Estimates, from a fitted model

# ML-estimated compression modulus [GPa]; ML-estimated heat of formation [eV/atom]; ML-estimated Debye characteristic temperature [K]
SrFe2P4O10: 63, -2.37, 438
Zr7O2: 132, -1.40, 311
HfSnF6: 48.8, -3.34, 263
Bi2Co4O9: 110, -1.32, 356
Ba2CrReO6: 160, -2.58, 421
Sr2NaTcO6: 89, -2.37, 383
CeTi3Zn6Cd: 90, -0.28, 307
LaN6: 47.8, -0.07, 300
NiCS3: 36.8, -0.22, 307
Ca3Co2Te6 (R-3c, rhombohedral): 42.1, -0.95, 194
Cs3KLu9H3F34: 53, -3.84, 265
SmHg: 64, -0.60, 170
Zn2SO4: 49.0, -1.66, 329
RbBaF3: 38.0, -3.64, 245
Sb5Ru3: 125, -0.21, 338
ErBi0.95Sb0.05: 62, -0.96, 188
KNaNdO5Ta (P4/nmm, tetragonal): 82, -3.01, 360
VRh0.5Fe0.67Te3: 40.0, -0.35, 180
NdO4 (P4/mbm): 83, -1.96, 351
Gd3Pt4Sn6: 111, -0.90, 227
Y2(FeGe)3 (P-1, triclinic): 113, -0.57, 356
NiSiN2: 186, -0.65, 710
NiSn2: 96, -0.24, 243
Cr2Ga2S: 95, -0.43, 350
Cr1.4Ru0.6B3: 259, -0.40, 795
Ti2AlNb0.408N0.294O0.098 (P6_3/mmc, hexagonal): 149, -0.77, 497
Ti0.24Zr0.76I4O12: 35.1, -0.89, 260
PrIrO3: 191, -2.31, 368
Cs4MoO5: 28.9, -2.02, 159
Pt0.85Rh0.15: 269, 0.02, 251
Tl2Mo2O7 (Fd-3m): 34.0, -1.72, 189
Cs2CeAs2O8: 37.5, -2.30, 255